{"formula": "Cr2MgGeO6", "sg": "R-3c, rhombohedral", "case": "300 K", "xc": "ML-r²SCAN+U", "isotopically pure lattice thermal conductivity [W/m-K]": 18.2}
{"formula": "InCe5S8", "sg": "I-4, tetragonal", "case": "300 K", "xc": "ML-r²SCAN", "isotopically pure lattice thermal conductivity [W/m-K]": 1.03}
{"formula": "InMgLiSe3", "sg": "Cm, monoclinic", "case": "300 K", "xc": "ML-r²SCAN+rVV10", "isotopically pure lattice thermal conductivity [W/m-K]": 6.9}
{"formula": "SmCsSiS4", "sg": "P2_12_12_1, orthorhombic", "case": "300 K", "xc": "ML-r²SCAN+rVV10", "isotopically pure lattice thermal conductivity [W/m-K]": 0.95}
{"formula": "Cs2SiS4", "sg": "C2/m", "case": "at 300 K", "xc": "ML-r²SCAN+rVV10", "isotopically pure lattice thermal conductivity [W/m-K]": 0.78}
{"formula": "Sm3LaO4S2", "sg": "P4mm, tetragonal", "case": "temperature: 300", "xc": "ML-r²SCAN", "average LTC at 300 K excluding isotope scattering, from r2SCAN Boltzmann transport calculations [W/m-K]": 7.8}
{"formula": "Au2CaO4", "sg": "C2/m, monoclinic", "case": "temperature: 300", "xc": "ML-r²SCAN", "average LTC at 300 K excluding isotope scattering, from r2SCAN Boltzmann transport calculations [W/m-K]": 15.0}
{"formula": "Ag2Zn7ZrB2O13", "sg": "I-42m, tetragonal", "xc": "ML-r²SCAN", "average LTC at 300 K excluding isotope scattering, from r2SCAN Boltzmann transport calculations [W/m-K]": 3.6}
{"formula": "Cd2H2BiAs3", "sg": "C2, monoclinic", "xc": "ML-r²SCAN", "average LTC at 300 K excluding isotope scattering, from r2SCAN Boltzmann transport calculations [W/m-K]": 1.91}
{"formula": "WBaS4", "sg": "I4_1/a, tetragonal", "case": "300 K", "xc": "ML-r²SCAN+rVV10", "isotopically pure lattice thermal conductivity [W/m-K]": 1.18}
{"formula": "α-bismuth tetratitanate", "case": "300 K", "xc": "ML-r²SCAN+U", "isotopically pure lattice thermal conductivity [W/m-K]": 2.47}
{"formula": "ScLaNa2Te4", "sg": "Cc, monoclinic", "case": "temperature: 300", "xc": "ML-r²SCAN", "average LTC at 300 K excluding isotope scattering, from r2SCAN Boltzmann transport calculations [W/m-K]": 0.90}
{"formula": "CoWO6B", "sg": "P-3, trigonal", "case": "300 K", "xc": "ML-r²SCAN", "isotopically pure lattice thermal conductivity [W/m-K]": 12.9}
{"formula": "TiZr16Pb15O48", "sg": "P1, triclinic", "case": "temperature: 300", "xc": "ML-r²SCAN", "average LTC at 300 K excluding isotope scattering, from r2SCAN Boltzmann transport calculations [W/m-K]": 1.61}
{"formula": "H5IO6", "sg": "P2_1/c, monoclinic", "case": "300 K", "xc": "ML-r²SCAN", "isotopically pure lattice thermal conductivity [W/m-K]": 2.78}
{"formula": "Hf2N2S", "sg": "Immm", "case": "at 300 K", "xc": "ML-r²SCAN", "isotopically pure lattice thermal conductivity [W/m-K]": 15.5}
{"formula": "In19AuBi12O48", "sg": "P1, triclinic", "case": "300 K", "xc": "ML-r²SCAN", "isotopically pure lattice thermal conductivity [W/m-K]": 2.09}
{"formula": "InZnAgS3", "sg": "Cm, monoclinic", "xc": "ML-r²SCAN+rVV10", "average LTC at 300 K excluding isotope scattering, from r2SCAN Boltzmann transport calculations [W/m-K]": 1.95}
{"formula": "AlAu2BSe4", "sg": "I-4, tetragonal", "xc": "ML-r²SCAN", "average LTC at 300 K excluding isotope scattering, from r2SCAN Boltzmann transport calculations [W/m-K]": 0.46}
{"formula": "BiGaO3", "sg": "Pcca", "case": "at 300 K", "xc": "ML-r²SCAN", "isotopically pure lattice thermal conductivity [W/m-K]": 3.02}
{"formula": "CuZn2O3", "sg": "Cmc2_1, orthorhombic", "case": "temperature: 300", "xc": "ML-r²SCAN", "average LTC at 300 K excluding isotope scattering, from r2SCAN Boltzmann transport calculations [W/m-K]": 13.4}
{"formula": "CaZr4As6O24", "sg": "R-3, rhombohedral", "case": "temperature: 300", "xc": "ML-r²SCAN", "average LTC at 300 K excluding isotope scattering, from r2SCAN Boltzmann transport calculations [W/m-K]": 1.00}
{"formula": "BeScAlTiO6", "sg": "P21/c", "xc": "ML-r²SCAN", "average LTC at 300 K excluding isotope scattering, from r2SCAN Boltzmann transport calculations [W/m-K]": 8.5}
{"formula": "V2Al4SrBa7O18", "sg": "C2/c, monoclinic", "case": "300 K", "xc": "ML-r²SCAN", "isotopically pure lattice thermal conductivity [W/m-K]": 1.29}